triclinic Ca2Sc2O5(112) [P-1], from the bulk band edges by ML-HSE → E_vac − E_VBM 6.0 eV
orthorhombic Be5Te4S(100) [Imm2], from the bulk band edges by ML-r2SCAN+rVV10 → E_vac − E_VBM 5.4 eV
orthorhombic BaLuCuSe3(201) [Pnma], from the bulk band edges by ML-HSE → E_vac − E_VBM 4.8 eV
tetragonal ZnGa2Se4(101) [I-4], from the bulk band edges by ML-HSE → E_vac − E_VBM 6.6 eV
monoclinic MnMoO4(011) [P2/c], from the bulk band edges by ML-r2SCAN+U → E_vac − E_VBM 5.7 eV
tetragonal HfO2(110) [P42/mnm], from the bulk band edges by ML-HSE → E_vac − E_VBM 8.7 eV
tetragonal HoVO4(110) [I41/amd], from the bulk band edges by ML-HSE (remark: 4f levels left out) → E_vac − E_VBM 9.0 eV
MnSmTeO6 [P-31c], (21-31) surface, from the bulk band edges by ML-HSE (remark: 4f levels left out) → E_vac − E_VBM 7.0 eV
InGa4Sb5 [Imm2], (010) surface, from the bulk band edges by ML-r2SCAN+rVV10 → E_vac − E_VBM 4.6 eV
CaBiO(NO4) [P-1], (100) surface, from the bulk band edges by ML-r²SCAN → E_vac − E_VBM 6.6 eV
tetragonal Cu[B(OH)4]Cl(001) [P4/n], from the bulk band edges by ML-HSE → E_vac − E_VBM 7.9 eV
tetragonal BiGa2S4(100) [P4/nnc], from the bulk band edges by ML-r²SCAN → E_vac − E_VBM 6.7 eV
hexagonal Mg3VS4(0001) [P-6m2], from the bulk band edges by ML-HSE → E_vac − E_VBM 5.6 eV
cubic K2LiFeF6(110) [Fm-3m], from the bulk band edges by ML-r²SCAN → E_vac − E_VBM 8.0 eV
triclinic HgV2O2F8(011) [P-1], from the bulk band edges by ML-r²SCAN → E_vac − E_VBM 9.6 eV
monoclinic CaSe2(100) [P21/c], from the bulk band edges by ML-HSE → E_vac − E_VBM 5.2 eV
triclinic ZnMoSe4(010) [P-1], from the bulk band edges by ML-r²SCAN → E_vac − E_VBM 5.5 eV
tetragonal Ba2HfO4(111) [I4/mmm], from the bulk band edges by ML-r2SCAN+U → E_vac − E_VBM 4.0 eV
monoclinic Sn2Te2O6(011) [P21/c], from the bulk band edges by ML-HSE → E_vac − E_VBM 5.8 eV
trigonal Pt2TiO6(10-12) [P321], from the bulk band edges by ML-r2SCAN+U → E_vac − E_VBM 6.9 eV
orthorhombic Nd2Se3(100) [Pnma], from the bulk band edges by ML-r2SCAN+rVV10 (remark: 4f levels left out) → E_vac − E_VBM 5.8 eV
monoclinic Zn3CuGaO6(11-1) [C2/c], from the bulk band edges by ML-r²SCAN → E_vac − E_VBM 6.1 eV
monoclinic Hg2Si2SbAs3(001) [C2], from the bulk band edges by ML-r²SCAN → E_vac − E_VBM 4.5 eV
monoclinic Ra4Sr7CuTe4O24(20-1) [C2/m], from the bulk band edges by ML-HSE → E_vac − E_VBM 5.0 eV